Output of a DFT surrogate for possibly hypothetical materials (not calculations).

We ran ML-r²SCAN on Y12Te6C4SeN [Pm, monoclinic] and found that its σ_abs/V for a small spherical nanoparticle in water at λ = 400–700 nm is 9.9 μm²/μm³.
We ran ML-r2SCAN with HSE06 band edges on Ag_Ca in CaAgScSe3 [P21/m, monoclinic] (in the growth limit that most favours this defect) (remark: further charges may be stable) and found that its defect formation energy of the -1 charge state for EF at the valence band edge is 0.69 eV.